# ML estimates for materials that may not exist

[ML-DFT-r2SCAN] Ba2LaSnMo2N2 (Cm): reflectance (650 nm) = 45.5 %
[ML-DFT-r2SCAN] ZrIr7 (P3m1): reflectance (650 nm) = 66.8 %
[ML-DFT-r2SCAN] Ta8Ca4CN3 (P-3m1, trigonal): reflectance (650 nm) = 49.9 %
[ML-r²SCAN+rVV10] LaBi2Ni2O4Se2 (I4/mmm, tetragonal): reflectance (650 nm) = 25.8 %
[ML-DFT-r2SCAN] La2CoPd4Ge3 (P-4m2, tetragonal): reflectance (650 nm) = 55.0 %
[ML-DFT-r2SCAN] HfPd (Pm-3m): reflectance (650 nm) = 71.7 %
[ML-DFT-r2SCAN] ZrNbBi (Pnma, orthorhombic): reflectance (650 nm) = 53.5 %
[ML-r²SCAN+rVV10] NbPd2Te3 (P21/m, monoclinic): reflectance (650 nm) = 43.2 %
[ML-DFT-r2SCAN] Ni8GeAs2 (C2/m, monoclinic): reflectance (650 nm) = 57.2 %
[ML-DFT-r2SCAN] ZnAl8 (I4/mmm, tetragonal): reflectance (650 nm) = 83.4 %
[ML-DFT-r2SCAN] Mn3Zn7Fe3 (C2/m, monoclinic): reflectance (650 nm) = 58.3 %
[ML-DFT-r2SCAN] LaTeRu (P4/nmm): reflectance (650 nm) = 42.7 %